A fitted model's guesses for known or invented materials (not simulated directly).

ML-HSE06 hybrid DFT predicts that Mg₂BeO₃(311) in #15 (from the bulk band edges) has a valence band maximum below the vacuum level of 6.4 eV.

ML-HSE06 hybrid DFT gives Sr₄MgO₅(310) in #87 (from the bulk band edges) a valence band maximum below the vacuum level of 4.4 eV.